The (001) face of Zr2P3N (P4mm, no. 99) was studied in ML-RPBE, where its adsorption energy of N by RPBE equals 0.31 eV.